Machine-learning estimates, not calculations

monoclinic HfO2, phosphorus substituting for oxygen next to a V_O vacancy / ML-estimated HSE06 / fixed-charge binding energy for P_O(-1) + v_O(-1) → P_O–v_O(-2) 0.22 eV
SnO2, Sc atom at an interstitial site in the +3 charge state, rutile / surrogate r2SCAN / long-range migration barrier 0.53 eV
α-Al2O3, first-neighbour pair formed by F on the O sublattice and the S-on-O substitution / ML-HSE06 / pair binding energy at total charge -1 0.78 eV
Si-I, Bi on Si's site next to interstitial Cr / estimated HSE06 / neutral complex dissociation energy 0.26 eV
zinc-blende InP, extra, interstitial Co atom beside a Te atom occupying a P site / ML-HSE06 / binding energy for Te_P(+1) + Co_i(+1) → Te_P–Co_i(+2) -0.35 eV
β-Ga2O3, Ta-on-Ga substitution and an interstitial Cl atom on neighbouring sites / ML-predicted HSE06 (remark: shallow levels aren't counted) / energy of the +2/+1 transition above the valence band top 2.61 eV
wurtzite ZnO, 1NN complex of the Si_O substitutional defect with the B_Zn substitutional defect / ML-estimated HSE06 / binding energy, neutral complex from neutral partners 1.07 eV
InGaZnO4 (P2/m), 1NN complex of O at an interstitial site with substitutional Be on the Ga site, an ordered alloy / ML-HSE06 / charge-neutral pair binding energy 1.19 eV